crystal	space group	system	functional	remark	result
W-O glass (31 at.% O, balance W)	-	-	ML-r2SCAN meta-GGA	a learned potential made the glass	formation energy relative to the pure elements -0.3 eV/atom
GaNbO4 (100) surface	I41md, tetragonal	-	ML-r2SCAN meta-GGA	-	ionization energy 7.9 eV
FrLiO4W	I-4, tetragonal	-	ML-r2SCAN+U	without LO-TO splitting	highest Γ-point phonon frequency 937 1/cm
Al3CaFe2IrSi2	Cccm, orthorhombic	-	ML-r2SCAN meta-GGA	-	bulk elastic modulus 117 GPa
Hf2LaN4Zr	P2/m, monoclinic	-	ML-r2SCAN meta-GGA	-	shear modulus 145 GPa
amorphous Hf60Al40 oxide	-	-	ML-r2SCAN+rVV10	a learned potential made the glass	elastic modulus 156 GPa
As31Hg8Mg8SbSi16	P1, triclinic	-	ML-r2SCAN meta-GGA	-	E_form -0.2 eV/atom
Hf(0001) on SnO(001) (litharge structure)	-	-	ML-r2SCAN+rVV10	this method failed a lab check	ideal work of separation (W_sep) 1.6 J/m²
half-Heusler HoNiSb (110) with a rutile IrO2 (100) overlayer	-	-	ML-r2SCAN+rVV10 with HSE06 band edges	this method failed a lab check; 4f levels left out	electron barrier height 0.4 eV
O4PY	P21/m, monoclinic	-	ML-HSE06+D3	-	predicted energy band gap 7.6 eV
AgKRbSb	P21/m, monoclinic	V_{Sb} center, at the chemical potential limit most favorable to the defect	ML-r2SCAN+rVV10 with HSE06 band edges	further charges may be stable	midgap formation energy 1.5 eV
tetragonal MnIr (112) on an orthorhombic SrNbO3 (010) substrate	-	-	ML-r2SCAN+rVV10	this method failed a lab check	separation work 3.0 J/m²
C2H7O2N3	P-1	N migration by the interstitial mechanism, charge: 2, path: the easiest	ML-r2SCAN on a learned potential's paths	-	activation energy for migration 0.7 eV
CaF3Na	Pm-3m, cubic	-	ML-r2SCAN meta-GGA	-	ε_s 14
InGaP (In content 50%)/SiGe (Ge content 28.125%) heterojunction, (001) orientation, at the in-plane lattice constant of GaAs	-	-	ML-HSE06 with spin–orbit coupling	this method failed a lab check	conduction band offset of Si0.71875Ge0.28125 with respect to In0.5Ga0.5P -0.6 eV
Ba2In2Sr3	C2/m, monoclinic	-	ML-r2SCAN meta-GGA	-	unscreened plasma frequency 1.7 eV
Sn2Rh2Si	P4/mbm	-	ML-r2SCAN meta-GGA	-	shear modulus 49 GPa
F4H8P2Zn	P21/c, monoclinic	-	ML-r2SCAN+rVV10	-	m_e* 0.9 mₑ
AgAu2Ga3O15Sc6	P-6m2, hexagonal	-	ML-HSE06 hybrid DFT	-	predicted energy band gap 2.8 eV
Al3BrGe3Na4O12	P-43n, cubic	-	ML-HSE06 with spin-orbit coupling where it matters, over all directions	-	m_e* 0.5 mₑ
In3Pd2	P-3m1, trigonal	-	ML-r2SCAN meta-GGA	-	electron-phonon resistivity at 300 K 9 μΩ cm
Mo3O8Zn2	P63mc, hexagonal	V_{Mo} center	ML-r2SCAN with HSE06 band edges	further charges may be stable	E(+/0) - E_VBM 1.1 eV
film of Al3Sc (111) on La2SiO5 (−101)	-	-	ML-r2SCAN+rVV10 with HSE06 band edges	-	electron barrier height 2.1 eV
AlCoGe2Nb	C2/m, monoclinic	-	ML-r2SCAN meta-GGA	-	predicted energy band gap 0.0 eV
film of Na (110) on B2O3 (01−11)	-	-	ML-r2SCAN+rVV10 with HSE06 band edges	-	electron barrier height 1.6 eV
C:H glass (24 at.% H, 2.340 g/cm3)	-	-	ML-r2SCAN+rVV10	a learned potential made the glass	formation energy relative to the pure elements 0.4 eV/atom
Na2NiS2	Immm, orthorhombic	-	ML-r2SCAN meta-GGA	-	hole effective mass m_h* 2.0 mₑ
YSi/a-HfSiO4 interface	-	-	ML-r2SCAN meta-GGA	a learned potential made the glass	work of adhesion W_ad for rigid separation 2.1 J/m²
Cl6H6S2Sn	P213, cubic	-	ML-r2SCAN+rVV10	-	bulk elastic modulus 11 GPa
O8SiSn2Ti	Immm, orthorhombic	Sn_{Ti} center	ML-HSE06 hybrid DFT	further charges may be stable	E(0/-) - E_VBM 3.6 eV
BMn5Si2	I4/mcm, tetragonal	V_{B}[0] center, boron-rich environment	ML-r2SCAN meta-GGA	-	E_f 1.5 eV
CsEu2RbSb2	P21, monoclinic	-	ML-r2SCAN+rVV10	-	hole effective mass m_h* 29 mₑ